Read every value below as a machine-learned estimate of what the stated method would give, not as a calculation or measurement. Some random noise has been added.

We report the ML-HSE06 interstitial detachment energy (cost of moving the added interstitial far from the cluster, all species neutral) for an extra Li atom between lattice sites held at a vacancy whose nearest neighbours include one Sb in germanium as 1.40 eV.
ML-HSE06 | the complex formed when interstitial Pd joins a vacant site bordered by four N in substitutional positions in silicon (remark: all defects neutral) | incremental interstitial binding energy | 0.39 eV
This section concerns germanium with interstitial H sitting right next to the Li interstitial (remark: all defects neutral), whose binding energy in ML-HSE06 is about 1.2 eV.
According to ML-HSE06, the full dissociation energy (cost of separating the cluster into a vacancy and individual dopants, all neutral) for a vacancy with four B on neighbouring lattice sites in silicon equals 2.4 eV.
The ML-HSE06 result for the defect-pair binding energy of a pair of adjacent defects in Si comprising vanadium on a host lattice site and the N_i defect (remark: all defects neutral) is about 2.2 eV.
For the complex formed when a single Fe interstitial joins a dopant-vacancy complex of composition Mg4V in Si (Fd-3m), we find the ML-HSE06 trap binding energy (last interstitial only, all species neutral, positive if trapped) to be 2.74 eV.
The table lists the ML-HSE06 defect-defect binding energy for O substituting for Ge as a nearest neighbour of the Zr_Ge substitutional defect in SiGe (remark: all defects neutral) as 1.3 eV.
If ML-HSE06 is used for the first-neighbour pair formed by Sr occupying one Si site and the B-on-Si substitution in SiGe, ordered as zinc blende (the real alloy is random), the resulting neutral-state binding energy is about 1.2 eV.
According to ML-HSE06, the binding energy (neutral pair relative to its separate neutral parts, positive if bound) for a defect pair in SiGe (F-43m) with Pt on the Ge sublattice next to one Ru atom in place of a host Si atom equals 0.3 eV.
ML-HSE06 predicts the trapping energy (energy released when the neutral cluster binds one more neutral interstitial) for the Sn4V cluster in Si (Fd-3m) with Sc at an interstitial site attached to be 1.3 eV.
Going by ML-HSE06, the pair dissociation energy (energy needed to split the neutral pair into isolated neutral defects) for a single Au interstitial and an interstitial Cu atom in adjacent positions in the silicon lattice should be 1.1 eV.
Result for the nearest-neighbour configuration of the Ni_Ge substitutional defect and the Ru_i defect in germanium, ML-HSE06 level, binding energy (separated minus paired, all defects neutral): about 1.5 eV.
Result for the first-neighbour pair formed by the Pt interstitial and Sn occupying one Si site in SiGe, ordered as zinc blende (the real alloy is random), ML-HSE06 level, pair stabilization energy (energy saved by combining two neutral defects into a neutral complex): about 0.4 eV.
Going by ML-HSE06, the cluster binding energy (isolated neutral vacancy and dopants minus the neutral cluster) for a vacant site bordered by two P and one Ga in substitutional positions in Ge (Fd-3m) should be 3.23 eV.
ML-HSE06 puts the total binding energy (fully separated minus clustered, neutral charge states throughout) for a dopant-vacancy complex of composition S3NV in Ge (Fd-3m) at 8.55 eV.
In the ML-HSE06 description of the 1NN complex of Sb on the Si sublattice with interstitial Cu in Si, the neutral-state binding energy is about 0.14 eV.
